Values estimated by a neural network (not first-principles results):

compound; space group; functional; electronic permittivity
Ag₂GeS₃; Cmc2₁; ML-r2SCAN and r2SCAN+rVV10; 7.10
Zn₂V₂O₇; C2/c; ML-HSE06; 3.77